compound & symmetry & method & result \\
\hline
YFeP$_{2}$O$_{8}$ & No. 12 & ML-r²SCAN & maximum polar-mode LO frequency ω$_{LO}$ 1221 1/cm \\
Ga$_{5}$NiHf$_{2}$ & No. 55 & ML-r²SCAN & solar energy absorption of an opaque layer 42.2 % \\
Zn$_{10}$V$_{4}$AlZr$_{2}$ & No. 1 & ML-r²SCAN & isochoric specific heat capacity (298 K) 0.370 J/(g K) \\
GaZn$_{5}$Rh$_{6}$ & No. 65 & ML-r²SCAN & Re ε$_{r}$ at 633 nm wavelength 0.3 \\